{"formula": "BeCdGe2As4", "sg": "I-4", "xc": "ML-r²SCAN", "static dielectric constant": 14.7}
{"formula": "orthorhombic Li3GaSiO5", "sg": "Pna21", "xc": "ML-HSE", "static dielectric constant": 6.27}
{"formula": "tetragonal SrAcAlTiO6", "sg": "P42/mmc", "xc": "ML-r²SCANh", "static dielectric constant": 34.1}
{"formula": "rhombohedral Fe11O16", "sg": "R-3m", "xc": "ML-r²SCAN+U and HSE06", "static dielectric constant": 17.9}
{"formula": "monoclinic Zn2CrAsO6", "sg": "C2/c", "xc": "ML-r²SCAN+U and HSE06", "static dielectric constant": 10.5}
{"formula": "triclinic Ga4CuAg2PS10", "sg": "P1", "xc": "ML-r²SCAN", "static dielectric constant": 9.6}
{"formula": "MnS", "sg": "P63/mmc", "xc": "ML-r²SCAN and HSE06", "static dielectric constant": 18.5}
{"formula": "Sr2SnIrO6", "sg": "P-1", "xc": "ML-r²SCAN+U, with HSE06's ε∞", "static dielectric constant": 18.7}
{"formula": "Li2S", "sg": "Cmcm", "xc": "ML-r²SCAN", "static dielectric constant": 9.1}
{"formula": "tetragonal MgCuS2", "sg": "P4/m", "xc": "ML-HSE", "static dielectric constant": 8.3}
{"formula": "rhombohedral VAg2Hg6PO12", "sg": "R-3c", "xc": "ML-r²SCAN", "static dielectric constant": 13.7}
{"formula": "triclinic LiIn2AgS4", "sg": "P1", "xc": "ML-HSE", "static dielectric constant": 8.2}